Machine-learning estimates, not calculations

formula, space group, system, theory, remark, result
polar orthorhombic HfO2, -, Al at a Hf site next to As replacing a Hf atom, ML-estimated HSE06, shallow levels aren't counted, +1/0 thermodynamic level (from VBM) 0.9 eV
bulk 2H-MoS2, -, Na-on-Mo substitution next to a single As atom replacing S, ML-estimated HSE06, shallow levels aren't counted, energy of the -2/-3 transition above the valence band top 1.32 eV
MgO, Fm-3m, Sc_Mg-Zr_Mg pair, surrogate HSE06, shallow levels aren't counted, 0/-1 thermodynamic level (from VBM) 6.41 eV
2H-WS2, P63/mmc, Cu_i-Ni_i complex, ML-predicted HSE06, shallow levels aren't counted, E(0/-1) − E_VBM 1.42 eV